A fitted model's guesses for materials that may not exist.

formula; symmetry; theory; lowest plasma frequency [eV]
DyIrMg15MnZn; P3m1; ML-r2SCAN; 2.81